Crystal, Space group, Theory, Energy spacing of the two uppermost valence bands [eV]
As2 In1 K2 Li1, Ibam, ML-r²SCAN+rVV10, 0.072